ML-HSE06 + spin-orbit coupling gives In0.1875Al0.8125N/In0.25Al0.75N on ZnO(10−10) (remark: this method failed a lab check) a hole barrier from In0.1875Al0.8125N into In0.25Al0.75N of -0.1 eV. ML-DFT-HSE06 predicts that LiInCu2F8 in I222 has a predicted band gap of 5.2 eV. ML-RPBE predicts that a (010)-oriented CuAg3Sn surface in Cmcm, no. 63 has a H adsorption energy (RPBE) of 0.3 eV. ML-r²SCAN+rVV10 predicts that amorphous Sb26In10Se64 (remark: a learned potential made the glass) has a Young's modulus E of 22 GPa. ML-r²SCAN+rVV10 with HSE06 band edges gives the Ir (111)/BaO-terminated BaSnO3 (001) interface a barrier height Φ_Bn of 0.3 eV. ML-DFT-r2SCAN gives a Ti2N contact on InGaP2 (110) an interface energy per unit area of 0.7 J/m². ML-DFT-r2SCAN predicts that Sr4Ca8Mg in C2/m, no. 12 has a modulus of elasticity in shear of 7 GPa. ML-r²SCAN with HSE06's shift predicts that glassy As37Mg26Te37 (remark: a learned potential made the glass; this method failed a lab check) has a predicted Tauc band gap of 1.3 eV.